Please note that all values here are machine-learned estimates of the indicated method's results, not actual calculations or measurements. Some random noise has been added.

For the binding energy E$_{b}$ (neutral defects, isolated defects minus complex) of the Sr$_{In}$–Te$_{O}$ pair in bixbyite In$_{2}$O$_{3}$, surrogate hybrid DFT (HSE06) yields 1.3 eV.
Here the binding energy Eb for neutral defects (energy released on pairing) for a defect pair of a Br-for-Te substitution and a La-for-Cd substitution (Br_Te–La_Cd) in cadmium telluride is given by surrogate hybrid DFT (HSE06) as about 0.29 eV.
We report the surrogate hybrid DFT (HSE06) association energy for neutral defects (positive means attraction) for Al at an interstitial site neighboring vanadium at an interstitial site in 2H-tungsten diselenide as 0.9 eV.
Estimated binding energy E_b (neutral pair from neutral constituents, positive if bound) for a Na–Ag defect pair (Na_i–Ag_i) in 3C-silicon carbide (surrogate hybrid DFT (HSE06)): 2.8 eV.
In this work, the binding energy Eb (isolated defects minus complex) for neutral defects for the antimony–tellurium complex (Sb_O–Te_O) in quartz (SiO2) (P3_221, no. 154) at the surrogate hybrid DFT (HSE06) level is 0.30 eV.
[surrogate hybrid DFT (HSE06)] The binding energy (positive if they attract) (between neutral defects) for the Bi-Te pair (Bi_O–Te_O) in hafnium oxide HfO2 (Pca2_1, no. 29) is about 1.82 eV.
In the case of C on O's site next to Sn on Ce's site in ceria (CeO2) (Fm-3m), the Eb (neutral pair from neutral constituents, energy released on pairing) from surrogate hybrid DFT (HSE06) is 2.05 eV.
Here the binding energy (positive = bound) for neutral defects for the zirconium–selenium complex (Zr_{In}–Se_{P}) in zinc-blende InP (F4̄3m, No. 216) is given by surrogate hybrid DFT (HSE06) as 0.2 eV.
The surrogate hybrid DFT (HSE06) value of the binding energy (positive if they attract) (between neutral defects) for a Cr–N defect pair (Cr_Zn–N_Se) in ZnSe is about 3.34 eV.
When a pair made of P replacing C and Pd at an interstitial site in 3C-SiC (F$\bar{4}$3m) is treated with surrogate hybrid DFT (HSE06), the association energy (energy released on pairing) for neutral defects is about 0.9 eV.
For the Hf(B)–V(B) complex in cubic BAs, we find the surrogate hybrid DFT (HSE06) complex binding energy (energy released on pairing) for neutral defects to be about 3.2 eV.
The E_bind (neutral pair from neutral constituents, energy released on pairing) obtained with surrogate hybrid DFT (HSE06) for Sb on As's site next to interstitial Cr in zinc-blende AlAs (F-43m) is 0.6 eV.
The surrogate hybrid DFT (HSE06) result for the pair binding energy (energy of the isolated neutral defects minus that of the neutral pair) of a single carbon adatom in the first coordination shell of one niobium atom in place of a host Te atom in 1L MoTe$_{2}$ is about 2.0 eV.
For a system consisting of a pair made of Au at an interstitial site and Ni at an interstitial site (Au(i)–Ni(i)) in rutile germanium oxide, the surrogate hybrid DFT (HSE06) pair binding energy (> 0 is attractive) for neutral pair from neutral constituents is 1.77 eV.
